Estimated by a model fitted to DFT

surrogate HSE06 run on o-HfO2 (Pca21), nearest-neighbor pair of tungsten on the hafnium site and tellurium in place of one oxygen atom (remark: shallow levels aren't counted) finished: energy of the +2/+1 transition above the valence band top = 3.11 eV